Estimated by a model fitted to DFT

With estimated HSE06, we obtain for I on N's site next to Nb on Ga's site in wurtzite GaN in P63mc a binding energy (positive = bound) for neutral defects of 0.82 eV.
With ML-HSE06, we obtain for a Cu–Na defect pair (Cu_i–Na_i) in α-quartz silicon dioxide in P3221 (remark: shallow levels aren't counted) a transition level (0/2−) above E_v of 7.69 eV.
Calculations on Sb migration by the interstitial mechanism in Si3N4 in P63/m (β-phase, charge +1) with ML-predicted HSE06 yield a migration barrier of 0.12 eV.
Calculations on interstitial vanadium diffusion in zinc(II) oxide in P63mc (wurtzite, +1 charge state) with ML-HSE06 yield a migration barrier of 1.02 eV.
Calculations on Se migration by the interstitial mechanism in GaP in F-43m (zinc-blende, charge -2) with estimated HSE06 yield a migration barrier of 1.14 eV.
With surrogate r²SCAN, we obtain for Al_i diffusion in zirconium oxide in P21/c (monoclinic, -1 charge state) a migration barrier of 2.14 eV.
With estimated HSE06, we obtain for Y substituting for Al next to a vanadium interstitial defect in alpha-aluminium oxide a binding energy (positive = bound) for (Y_Al–vanadium_i)[2+] from Y_Al[0] + vanadium_i[2+] of 0.24 eV.
With ML-HSE06, we obtain for a C–Li defect pair (C_i–Li_i) in 4H-carborundum a binding energy (positive = bound) for (C_i–Li_i)[−] from C_i[2−] + Li_i[+] of 2.7 eV.
Calculations on a Ta–Ti defect pair (Ta_Hf–Ti_Hf) in ferroelectric orthorhombic hafnium dioxide with ML-estimated HSE06 (remark: shallow levels aren't counted) yield a triple acceptor level (2−/3−) above E_v of 5.43 eV.
With surrogate HSE06, we obtain for a Ba–Cr defect pair (Ba_Ga–Cr_i) in monoclinic gallia (remark: shallow levels aren't counted) a double donor level (2+/+) above E_v of 1.8 eV.
With ML-predicted HSE06, we obtain for an As–Zr defect pair (As_Hf–Zr_i) in hafnium zirconate in Pc (chemically ordered alloy) (remark: shallow levels aren't counted) a double acceptor level (−/2−) above E_v of 4.89 eV.
With estimated HSE06, we obtain for a Lu–vacancy defect pair (Lu_Mo–V_Mo) in molybdenite (molybdenum(IV) sulfide) in P63/mmc a binding energy (positive = bound) for E_F = E_v + E_g/2 of 0.6 eV.
Calculations on a N–Ta defect pair (N_As–Ta_Ga) in zincblende gallium(III) arsenide in F-43m with ML-HSE06 yield a binding energy (positive = bound) for (N_As–Ta_Ga)[+] from N_As[0] + Ta_Ga[+] of 0.21 eV.
Calculations on a Sc–Si defect pair (Sc_Ga–Si_Ga) in indium gallium zinc oxide in P2/m (chemically ordered alloy) with estimated HSE06 yield a binding energy (positive = bound) for E_F = E_v + E_g/2 of 0.13 eV.
Calculations on Re on B's site next to interstitial H in BN in F-43m with surrogate HSE06 yield a binding energy (positive = bound) for (Re_B–H_i)[3+] from Re_B[2+] + H_i[+] of -0.95 eV.
Calculations on Se on O's site next to a vacancy of Hf in HfSiO4 in I41/amd with ML-predicted HSE06 (remark: shallow levels aren't counted) yield a triple donor level (3+/2+) below E_c of 6.71 eV.